{"formula": "tetragonal Co3Ga", "sg": "I4/mmm", "xc": "ML-r²SCAN", "resistivity times mean free path along best axis [×10⁻¹⁶ Ω m²]": 7.7}
{"formula": "Sc4IrSi3", "sg": "Pmm2", "xc": "ML-r²SCAN", "resistivity times mean free path along best axis [×10⁻¹⁶ Ω m²]": 11.7}
{"formula": "Ca2Cu2N", "sg": "C2/c", "xc": "ML-r²SCAN", "resistivity times mean free path along best axis [×10⁻¹⁶ Ω m²]": 18.6}
{"formula": "orthorhombic TiCoSn", "sg": "Pnma", "xc": "ML-r²SCAN", "resistivity times mean free path along best axis [×10⁻¹⁶ Ω m²]": 22.5}
{"formula": "Ho2Ni2Mg", "sg": "P4/mbm", "xc": "ML-r²SCAN", "resistivity times mean free path along best axis [×10⁻¹⁶ Ω m²]": 12.8}
{"formula": "tetragonal Al4In2Pt3Rh3", "sg": "P4/mmm", "xc": "ML-r²SCAN", "resistivity times mean free path along best axis [×10⁻¹⁶ Ω m²]": 11.2}
{"formula": "orthorhombic Ca2Ru4Ga3", "sg": "Cmce", "xc": "ML-r²SCAN", "resistivity times mean free path along best axis [×10⁻¹⁶ Ω m²]": 17.2}
{"formula": "trigonal CaLaPd2Sb2", "sg": "P-3m1", "xc": "ML-r²SCAN", "resistivity times mean free path along best axis [×10⁻¹⁶ Ω m²]": 20.6}
{"formula": "tetragonal Mn2GaSi2", "sg": "P4/mbm", "xc": "ML-r²SCAN", "resistivity times mean free path along best axis [×10⁻¹⁶ Ω m²]": 22.5}
{"formula": "tetragonal MgPd2Ga", "sg": "I4/mmm", "xc": "ML-r²SCAN", "resistivity times mean free path along best axis [×10⁻¹⁶ Ω m²]": 6.75}
{"formula": "orthorhombic Zr2CuNi", "sg": "Pmma", "xc": "ML-r²SCAN", "resistivity times mean free path along best axis [×10⁻¹⁶ Ω m²]": 11.1}
{"formula": "rhombohedral Ba3Sr3NbO8", "sg": "R-3m", "xc": "ML-r²SCAN", "resistivity times mean free path along best axis [×10⁻¹⁶ Ω m²]": 62.2}
{"formula": "orthorhombic SnBi3Ge4", "sg": "Amm2", "xc": "ML-r²SCAN+rVV10", "resistivity times mean free path along best axis [×10⁻¹⁶ Ω m²]": 14.2}
{"formula": "hexagonal K5AlSb3", "sg": "P63/mcm", "xc": "ML-r²SCAN", "resistivity times mean free path along best axis [×10⁻¹⁶ Ω m²]": 32.7}
{"formula": "orthorhombic Y3Np2In3Sn2", "sg": "Pnma", "xc": "ML-r²SCAN", "resistivity times mean free path along best axis [×10⁻¹⁶ Ω m²]": 34.3}
{"formula": "orthorhombic ZrRhPdSe", "sg": "Pmmm", "xc": "ML-r²SCAN", "resistivity times mean free path along best axis [×10⁻¹⁶ Ω m²]": 11.0}